According to ML-r2SCAN+rVV10, hexagonal AgOF6 in P63, hexagonal has a shear modulus of 9.2 GPa.

At the ML-r2SCAN meta-GGA level, In in the Mo matrix (T = 900 K) shows a free energy of segregation to grain boundaries of -0.89 eV.

At the ML-r2SCAN meta-GGA level, a-FeTiHf (atomic ratio Fe:Ti:Hf = 59:23:18) (remark: a learned potential made the glass) shows a density of 8.68 g/cm³.

At the ML-PBEsol + spin-orbit coupling level, hexagonal La3Ti2In5Ni5 in P-62m, hexagonal shows a resistivity at 300 K of 120 μΩ cm.

At the ML-r2SCAN meta-GGA level, monoclinic Ti5VC5 in C2/m, monoclinic shows a predicted band gap of 0.00 eV.

According to ML-r2SCAN+rVV10, the NiTe2/single-layer MoSi2N4 contact has a unrelaxed work of separation of 0.29 J/m².

At the ML-r2SCAN meta-GGA level, orthorhombic Ti3Rh2CuMgSn2 in Imm2, orthorhombic shows a shear modulus of 59 GPa.

According to ML-r2SCAN+rVV10, orthorhombic Ca3Mg4Ga4 in Immm, orthorhombic has a bulk modulus of 45.4 GPa.

According to ML-r2SCAN meta-GGA, Hf3Pd4Zn4 in Immm has a plasma frequency of 4.05 eV.

According to ML-r2SCAN with HSE06 band edges, O vacancy in Ga3AlO6 in Cmc21 (in the growth that favours it most) (remark: further charges may be stable) has a formation energy with Fermi level in mid gap of 0.00 eV.

According to ML-r2SCAN+rVV10, orthorhombic Cd3N2 in Pmma, orthorhombic has an energy of formation of 0.21 eV per atom.

According to ML-r2SCAN meta-GGA, the crystalline Re3Ni/a-SiO2 interface (remark: a learned potential made the glass; this method failed a lab check) has an effective work function of 4.58 eV.

At the ML-r2SCAN meta-GGA level, a-TaTiB (atomic ratio Ta:Ti:B = 49:40:11) (remark: a learned potential made the glass) shows a formation energy of 0.04 eV/atom.

At the ML-r2SCAN+rVV10 level, NbPtTe5 in Cmcm shows a predicted band gap of 0.00 eV.

At the ML-r2SCAN meta-GGA level, rhombohedral Ba3Rh7Au2 in R-3m, rhombohedral shows a bulk modulus of 112 GPa.

At the ML-r2SCAN meta-GGA level, amorphous Te53Al25Hf22 oxide (remark: a learned potential made the glass) shows a static dielectric constant of 14.6.

At the ML-r2SCAN meta-GGA level, the orthorhombic HfPbO4 (010) surface in Cmc21, orthorhombic shows an ionization potential of 7.38 eV.

At the ML-r2SCAN+rVV10 level, the Zn (10-10)/single-layer Sb2Te3 contact shows a unrelaxed work of separation of 0.45 J/m².

At the ML-r2SCAN meta-GGA level, rhombohedral LiBa2Sr2CeCd4As7 in R3m, rhombohedral shows an energy of formation of -1.05 eV per atom.

At the ML-r2SCAN meta-GGA level, trigonal Na2Zr(OH)6 in P-3, trigonal (at 300 K) shows an isotopically pure lattice thermal conductivity of 2.00 W/(m K).

At the ML-r2SCAN with HSE06 band edges level, an As-for-Si substitution in tetragonal Zn2GeSiP4 in I-4, tetragonal (remark: further charges may be stable) shows a transition level above valence band (0/-1) of 1.80 eV.

According to ML-r2SCAN meta-GGA, Ti3Ga on amorphous SiO2 (remark: a learned potential made the glass) has a unrelaxed work of separation of 1.97 J/m².

According to ML-r2SCAN+rVV10, Fd-3m ZnAl2O4(111) on Pm-3m NbIr3(111) (remark: this method failed a lab check) has a work of separation of 2.95 J/m².

According to ML-HSE06 + spin-orbit coupling, the GaAs0.9375P0.0625–Al0.5Ga0.5As0.8125Sb0.1875 heterointerface, (001) orientation, at the in-plane lattice constant of GaAs (remark: this method failed a lab check) has a hole barrier from the first layer into the second of -0.08 eV.

At the ML-r2SCAN meta-GGA level, the orthorhombic RhCoGe2 (102) surface in Pmc21, orthorhombic shows an adsorption energy of H2O by r2SCAN of -0.51 eV.

At the ML-HSE06 hybrid DFT level, tetragonal LiMg2InTe4 in I-4, tetragonal shows a predicted band gap of 2.58 eV.

According to ML-r2SCAN+rVV10, non-crystalline Si–Ta–B–Al–O (14.8 at.% Si, 10.5 at.% Ta, 5.6 at.% B, 2 at.% Al and 67.2 at.% O) (remark: a learned potential made the glass) has a density of 4.04 g/cm³.

At the ML-GGA-PBEsol level, monoclinic Pd2HfO5 in P2/m, monoclinic shows a bulk modulus of 181 GPa.

According to ML-r2SCAN meta-GGA, La4Nb6Al4GaRh in R3m has a predicted band gap of 0.00 eV.

At the ML-r2SCAN meta-GGA level, a dilute solid solution of gallium in W shows a heat of solution from its element of 0.75 eV.

According to ML-r2SCAN+rVV10 with HSE06 band edges, Fm-3m Co(110) on R-3c GaF3(01-12) (remark: this method failed a lab check) has an electron barrier of 1.20 eV.

According to ML-r2SCAN+rVV10 with HSE06 band edges, P63/mmc Ru(0001) on I41/amd TiO2(101) (remark: this method failed a lab check) has an electron barrier of 0.22 eV.